Output of a DFT surrogate

[ML-r2SCAN+rVV10] stannous selenide (SnSe) (space group Pm-3m), (111) face: specific surface energy = 0.15 J/m2
[ML-r2SCAN] Sr3Sb2P12O37 (space group P2_1): hole eff. mass = 19.5 mₑ
[ML-r2SCAN+rVV10] Pm-3n Nb3Pt(100) on P4/nmm SmSF(001) (remark: this method failed a lab check): work of interfacial separation = 2.04 J/m2
[ML-r2SCAN+rVV10 with HSE06 band edges] tungsten(IV) sulfide (WS2) (space group R3m), Nb dopant on a W site, in the growth regime where the defect forms most readily (remark: further charges may be stable): defect formation energy with EF halfway between the VBM and CBM = -0.64 eV
[ML-r2SCAN] SrTi8P2Pt3Rh (space group I-4m2): ωp = 2.15 eV
[ML-HSE06] Cs2Tl4Sn2Sb3Br21 (space group Fdd2): estimated bandgap = 2.48 eV
[ML-r2SCAN] Zr3Lu/Al2O3, with 2 interfacial O atoms per nm² (remark: a learned potential made the glass; this method failed a lab check): effective work function = 3.53 eV
[ML-r2SCAN+U] MgCoAlO4 (space group I-42d): hole eff. mass = 5.1 mₑ